Estimated by a model fitted to DFT

cubic RbI(110)/orthorhombic Ca₃SiO(001) interface
functional: ML-estimated r2SCAN+rVV10
interfacial work of separation: 0.33 J/m2

cubic Pt(100)/cubic NdPt₂(110) interface
functional: ML-estimated r2SCAN+rVV10
interfacial work of separation: 4.07 J/m2

cubic Ag(111)/hexagonal Hf(0001) interface
functional: ML-estimated r2SCAN+rVV10
interfacial work of separation: 3.08 J/m2

cubic GaP(110)/orthorhombic Bi₂MoO₆(120) interface
functional: ML-estimated r2SCAN+rVV10
interfacial work of separation: 0.98 J/m2

orthorhombic CaSO₄(001)/tetragonal HfO₂(101) interface
functional: ML-estimated r2SCAN+rVV10
interfacial work of separation: 0.9 J/m2

tetragonal La₂BiO₂(103)/cubic Fe(110) interface
functional: ML-estimated r2SCAN+rVV10
interfacial work of separation: 1.81 J/m2

Ba(110)/TaN-terminated ε-TaN-structured TaN(112̄1)
functional: ML-estimated r2SCAN+rVV10
remark: this method has passed no lab check, and failed one on pairs that react
interfacial work of separation: 1.98 J/m2

cubic ZrN(100)/hexagonal Er(101̄1) interface
functional: ML-estimated r2SCAN+rVV10
interfacial work of separation: 2.39 J/m2